In place of calculations or measurements, all entries below give a machine-learned model's estimate of what the named method would yield. Some random noise has been added.

According to ML-r2SCAN+rVV10, the relaxed work of separation (impurity left on the energetically preferred surface) for the In(101)/Ti₅Si₃(10-10) (Mn5Si3 type) stack with nitrogen at a coverage of 1 ML between the layers (remark: this method has passed no lab check, and failed one on pairs that react) equals about 0.9 J/m2.
If you need the E_bind (energy released on pairing) for neutral defects for the P-Al pair (P_Se–Al_Zn) in cubic zinc monoselenide, ML-DFT-HSE06 gives 2.9 eV.
Our ML-DFT-HSE06 estimate of the binding energy (positive if they attract) (between neutral defects) for cobalt at an interstitial site adjacent to a substitutional sulfur impurity at the oxygen site (Co_i–S_O) in hexagonal lanthanum(III) oxide is 0.33 eV.
Note on Cu(111) on Sc-ended ScB₂(0001) (aluminium diboride type) with fluorine at 9.1 atoms per nm² between them (remark: this method has passed no lab check, and failed one on pairs that react): work of separation (relaxed separated slabs minus the joined interface, per unit area, with the impurity on its preferred side) with ML-r2SCAN+rVV10 is 0.5 J/m2.
The predicted interfacial segregation energy for interstitial molybdenum at the interface between AuCu₃ and Si(001) (remark: an idealized interface), using ML-DFT-r2SCAN, is about -1.7 eV.
Applied to a nearest-neighbor Fᵢ–Cr(Ge) pair in germanium, ML-DFT-HSE06 gives the pairing energy for neutral pair from neutral constituents (positive if bound) as 1.7 eV.
ML-r2SCAN+rVV10 predicts the work of separation for an overlayer of In(101) on CoSi₂(110) (fluorite type) with 11.0 atoms of hydrogen per square nanometre at the buried interface (remark: this method has passed no lab check, and failed one on pairs that react) to be 0.8 J/m2.
System: one boron atom in place of a host Si atom at the plane of contact between LaPd₃ and SiGe(001) (remark: an idealized interface); functional: ML-DFT-r2SCAN; bulk-to-interface segregation energy: -0.45 eV.
